BeSb has an ML-estimated formation enthalpy per atom of approximately 0.06 eV/atom.
Te9As8 has an ML-estimated formation enthalpy per atom of approximately 0.03 eV/atom.
YAl3N4 has an ML-estimated formation enthalpy per atom of approximately -1.59 eV/atom.
NbZr2 has an ML-estimated formation enthalpy per atom of approximately -0.26 eV/atom.
Cs2W3Se4O19 has an ML-estimated formation enthalpy per atom of approximately -1.65 eV/atom.
Y2Pb3Au3 has an ML-estimated formation enthalpy per atom of approximately -0.53 eV/atom.
Y4Ge3 (I-43d, #220) has an ML-estimated formation enthalpy per atom of approximately -0.98 eV/atom.
Ti3Zn2 has an ML-estimated formation enthalpy per atom of approximately -0.22 eV/atom.